calcium hydride in Pnma, native Ca interstitial
functional: ML-HSE06 hybrid DFT
remark: further charges may be stable
charge-state transition level (+1/0) referenced to the VBM: 3.3 eV

C16H13N3O in Pc, S substituting for O
functional: ML-HSE06 hybrid DFT
remark: further charges may be stable
charge-state transition level (+1/0) referenced to the VBM: 0.1 eV

vanadium pentoxide in Pmmn, H interstitial
functional: ML-r2SCAN+rVV10 with HSE06 band edges
remark: further charges may be stable
charge-state transition level (+1/0) referenced to the VBM: 2.7 eV

calcium metaantimonate in P-31m, W substituting for Sb
functional: ML-HSE06 hybrid DFT
remark: further charges may be stable
charge-state transition level (+1/0) referenced to the VBM: 3.6 eV